Estimated by a model fitted to DFT

{"formula": "CaF2", "case": "Hf_int in the +4 charge state, fluorite-type", "xc": "ML-HSE06", "activation energy for migration [eV]": 2.9}
{"formula": "SiC", "sg": "F-43m", "case": "Fe_C-V_C pair carrying total charge +2, 3C", "xc": "ML-estimated r2SCAN", "rate-limiting migration barrier [eV]": 6.16}
{"formula": "ZnSe", "sg": "F-43m", "case": "Ru migration by the interstitial mechanism, zinc-blende, charge +4", "xc": "ML-r2SCAN", "migration energy [eV]": 1.42}
{"formula": "LiTaO3", "sg": "R3c", "case": "Au migration by the interstitial mechanism, rhombohedral, charge +1", "xc": "surrogate r2SCAN", "long-range migration barrier [eV]": 1.59}